Estimates, from a fitted model

# ML-estimated lattice thermal conductivity [W/(m K)]; ML-estimated bulk modulus [GPa]; ML-estimated heat of formation [eV/atom]
K0.92Fe4Sb11.96As0.08 is 1.74 84 -0.13
Bi2SeI is 0.72 37.5 -0.30
SiSbO3 is 4.38 34.6 -2.29
SiSeS is 4.67 15.5 -0.72
CdAsCu is 1.32 78 -0.09
K7VAs4 is 0.72 19.5 -0.59
CeAl2Au2 is 4.60 101 -0.71
Mn2GaAu is 2.94 110 -0.21